These calculated values have been blurred a little, so none is exact.

Density functional theory with approximate HSE puts the segregation energy relative to bulk germanium for H in an interfacial interstitial site of the Ge-on-Si(001) heterostructure (1.69 x 10^14 cm^-2) at -0.2 eV.
Modelling aluminum substituted for gallium or indium at the interface between In0.5Ga0.5As and the InP(001) substrate (0.72 x 10^14 cm^-2) with approximate r²SCAN, one finds that the dopant energy at the interface relative to that in bulk InP is 0.0 eV.
The predicted dopant energy at the interface relative to that in bulk In0.25Ga0.75As for the In0.25Ga0.75As/GaAs(001) heterojunction with an interfacial Se_As defect (1.56 x 10^14 cm^-2), using approximate HSE, is -0.08 eV.
Turning to Li in an interfacial interstitial site of the Ge-on-Si(111) heterostructure (1.95 x 10^14 cm^-2), the approximate r²SCAN segregation energy relative to bulk silicon amounts to about -0.02 eV.
With exchange and correlation described by approximate HSE, the dopant energy at the interface relative to that in bulk Si0.5Ge0.5 for Si0.5Ge0.5 on Ge(001) with a substitutional Be impurity (Ge or Si site) at the interface (1.55 x 10^14 cm^-2) (remark: the alloy is an ordered stand-in) is -0.4 eV.
Evaluating the segregation energy relative to bulk germanium for phosphorus substituted for germanium or silicon at the interface of Ge grown on Si(111) (1.95 x 10^14 cm^-2) with approximate HSE gives about -0.29 eV.
The value we adopt for the approximate HSE dopant energy at the interface relative to that in bulk Si0.75Ge0.25 of H as an interstitial at the interface of Si0.75Ge0.25 on Si(001) (1.69×10¹⁴ per cm²) (remark: the alloy is an ordered stand-in) is -0.08 eV.
The value we adopt for the approximate r²SCAN dopant energy at the interface relative to that in bulk In0.5Ga0.5As of the In0.5Al0.5As/In0.5Ga0.5As(001) heterojunction with an interfacial O_As defect (1.44 x 10^14 cm^-2) is -1.02 eV.
Within approximate r²SCAN, the dopant energy at the interface relative to that in bulk Al0.25Ga0.75N for the Al0.25Ga0.75N/GaN(0001) heterojunction with an interfacial Bi_N defect (2.85 x 10^14 cm^-2) comes to -0.44 eV.
For the dopant energy at the interface relative to that in bulk In0.25Ga0.75N for Mn in place of Ga or In at the interface of In0.25Ga0.75N on GaN(0001) (2.85×10¹⁴ per cm²) (remark: a nearly equal site gives another shift), the approximate r²SCAN value is -0.02 eV.
For Be substituting for Al, Ga or In at the In0.5Al0.5P/In0.5Ga0.5P(001) interface (1.55 x 10^14 cm^-2), the dopant energy at the interface relative to that in bulk In0.5Ga0.5P at the approximate r²SCAN level of theory is about 0.03 eV.
What does approximate r²SCAN give for the dopant energy at the interface relative to that in bulk In0.5Al0.5As of the In0.5Al0.5As/In0.5Ga0.5As(001) heterojunction with an interfacial N_As defect (0.72 x 10^14 cm^-2)? -0.06 eV.
Approximate r²SCAN puts the segregation energy relative to bulk germanium for O in an interfacial interstitial site of the Ge-on-Si(001) heterostructure (1.69 x 10^14 cm^-2) (remark: a nearly equal site gives another shift) at about -1.7 eV.
In the case of an interfacial Al_Ge or Al_Si defect in the Si0.75Ge0.25/Si(001) heterostructure (1.69 x 10^14 cm^-2) (remark: the alloy is an ordered stand-in), the dopant energy at the interface relative to that in bulk Si0.75Ge0.25 from approximate r²SCAN is about 0.04 eV.
